{"formula": "amorphous Si62Al23B15 oxide", "xc": "ML-r2SCAN+rVV10", "remark": "a learned potential made the glass", "per-atom formation energy [eV per atom]": -2.93}
{"formula": "amorphous (TeO2)0.732(MgO)0.237(B2O3)0.031", "xc": "ML-r2SCAN+rVV10", "remark": "a learned potential made the glass", "density [g/cm^3]": 5.06}
{"formula": "crystalline NbScN2 on amorphous ZrO2", "xc": "ML-r²SCAN", "remark": "a learned potential made the glass; this method failed a lab check", "effective work function of the metal on the dielectric [eV]": 3.59}
{"formula": "ZrSn4O10", "sg": "Pma2", "case": "(010)-oriented surface, from the bulk band edges", "xc": "ML-HSE06", "E_vac − E_VBM [eV]": 8.91}
{"formula": "a-Zr0.7Hf0.3O2/ML tungsten diselenide", "xc": "ML-r2SCAN with hybrid band edges", "remark": "a learned potential made the glass; this method failed a lab check", "ΔEc (Zr0.7Hf0.3O2 relative to WSe2) [eV]": 1.17}
{"formula": "NaCa14Zr4Sn14", "sg": "P4_2/mnm", "case": "(100)-oriented surface", "xc": "ML-r²SCAN", "WF [eV]": 3.16}
{"formula": "Ca2FePO6", "sg": "P2_1/c", "case": "V_Fe^0 defect, iron chemical potential at its upper limit", "xc": "ML-r2SCAN+U", "formation energy [eV]": 7.25}
{"formula": "Y2W3O12", "sg": "C2/c", "xc": "ML-HSE06", "predicted energy band gap [eV]": 5.30}
{"formula": "Nb4MnSi3", "sg": "I4/mcm", "case": "(210) surface", "xc": "ML-GGA-PBEsol", "WF [eV]": 4.30}
{"formula": "Ca3HgZnAs2S2", "sg": "R3m", "case": "V_S^0 defect, sulfur chemical potential at its upper limit", "xc": "ML-r2SCAN+rVV10", "formation energy [eV]": 4.85}
{"formula": "GeSO4", "sg": "Cmcm", "xc": "ML-r2SCAN+U", "remark": "without LO-TO splitting", "maximum zone-center phonon frequency (no LO-TO splitting) [1/cm]": 1215}
{"formula": "Zr3FeC2", "sg": "P63/mmc", "case": "(0001) surface", "xc": "an ML model of the study of adsorption in HSE06+D4 (starting from r2SCAN's structures)", "adsorption energy ΔE_N calculated with HSE06+D4 [eV]": -2.78}